ML-DFT (r2SCAN) gives the (100) surface of K2MgBr4 in Cmmm a specific surface energy of 0.14 J/m².
ML-r²SCAN+rVV10 gives a neutral Mg vacancy defect (v<sub>Mg</sub>) in CuMgS<sub>2</sub> in Pmna (Mg-rich) a formation energy E<sub>f</sub> of 4.82 eV.
ML-r²SCAN with HSE06's shift predicts that amorphous (BaO)<sub>0.895</sub>(Y<sub>2</sub>O<sub>3</sub>)<sub>0.105</sub> (remark: a learned potential made the glass; this method failed a lab check) has a predicted Tauc gap of 3.71 eV.
ML-DFT (r2SCAN) gives BaZrSc<sub>2</sub>Pd<sub>2</sub>Ru<sub>2</sub> in C2/m a plasma energy ħω_p of 3.10 eV.